ML-r²SCAN+rVV10 with HSE06 band edges predicts that niobium replacing molybdenum in ordered W0.5Mo0.5Se2 in P-6m2, #187 (under the most favorable growth conditions for the defect) (remark: further charges may be stable) has a formation energy (EF = Eg/2) of -0.3 eV.
ML-r²SCAN+rVV10 gives CdGa4Sb4Se in R3m a K0 of 55 GPa.